Approximate values from a learned model for real and hypothetical materials (not calculations)

With ML-r2SCAN, we obtain for ordered BaTe₀.₂₅Se₀.₇₅ (Pm3̄m) a Tr(κL)/3 of the isotopically pure material at 300 K (BTE, r2SCAN functional) of 5 W m⁻¹ K⁻¹.
With ML-r2SCAN+U, we obtain for CaMgMn₃O₇ (P1̄) (T = 300 K) a kL (no isotope scattering) of 7 W m⁻¹ K⁻¹.